Predictions of a model fitted to DFT for materials that may not exist.

tetragonal CrP4Ru3Rh20 [P4/mmm]
functional: ML-DFT (r2SCAN)
daylight through a 10 nm film: 12.0 %

cubic HoY3Pt2 [P4332]
functional: ML-DFT (r2SCAN)
daylight through a 10 nm film: 29.3 %

ScRhPtIn [I-4m2]
functional: ML-DFT (r2SCAN)
daylight through a 10 nm film: 27.6 %

tetragonal Y15CrSnTe7 [P4/nmm]
functional: ML-r2SCAN+rVV10
daylight through a 10 nm film: 42.9 %

orthorhombic BaLi3Zr18Sc3In7 [Cmmm]
functional: ML-DFT (r2SCAN)
daylight through a 10 nm film: 23.7 %

Tm6VGe3Rh5W4 [Cmmm]
functional: ML-DFT (r2SCAN)
daylight through a 10 nm film: 19.9 %

Eu5Zr2Bi5 [Fm-3m]
functional: ML-r2SCAN+rVV10
daylight through a 10 nm film: 36.2 %

tetragonal Fe2NiCo4 [I4/mmm]
functional: ML-DFT (r2SCAN)
daylight through a 10 nm film: 22.1 %

monoclinic Sc8AlInRu4Au2 [C2]
functional: ML-DFT (r2SCAN)
daylight through a 10 nm film: 30.2 %

HfPdCuAl5 [Imm2]
functional: ML-DFT (r2SCAN)
daylight through a 10 nm film: 15.6 %

orthorhombic ZrAuZnAl [Pmmm]
functional: ML-DFT (r2SCAN)
daylight through a 10 nm film: 33.3 %

Tb3Co2Ge4 [P-42m]
functional: ML-DFT (r2SCAN)
daylight through a 10 nm film: 29.1 %

tetragonal Cr5SnS2 [I4/mmm]
functional: ML-r2SCAN+rVV10
daylight through a 10 nm film: 28.2 %

YRh4Bi2 [P21/m]
functional: ML-DFT (r2SCAN)
daylight through a 10 nm film: 24.1 %

trigonal MgNb5Co3C [P-31m]
functional: ML-DFT (r2SCAN)
daylight through a 10 nm film: 16.6 %

orthorhombic Nb12TiAl3 [Pmmm]
functional: ML-DFT (r2SCAN)
daylight through a 10 nm film: 17.7 %